Estimates, from a fitted model

Each compound, then its ML-estimated fundamental band gap [eV]
V4SiS8 0.47
rubidium ytterbium scandium oxide RbYb0.7Sc0.3O2 4.14
CrInSe3 0.90
cesium sodium vanadium iodide Cs2NaVI6 1.71
Ba1.3Zn0.7InSbSe5 1.99
Ba3In8As4Se9S16 2.24
ZnSnSi2O7 5.66
Rb2PdBr3Cl3 1.64
Y4Ga0.95Al0.05SbS9 2.12
W0.9Te0.1O3 2.77
sodium gadolinium cerium sulfide NaGd0.95Ce0.05S2 3.40
RbSePO6 4.80
Mg0.31Zn0.69S 4.03
Cd0.75Zn0.25Se 1.84
Li0.95Zn0.01Ge1.99Ga0.05N3 3.84
TlAsO4·H2O 3.18
CuSbTe2 0.56
potassium gold terbium selenide K0.92Au0.08TbSe2 2.32
ScC8NO8 3.88
RbNi2BBr2O3 3.47
BaSrCdSb2 0.77
Bi0.8S0.2Ca2VO6 3.02
K3La0.98Ce0.02P2O8 7.58
AlSb0.994N0.006 1.56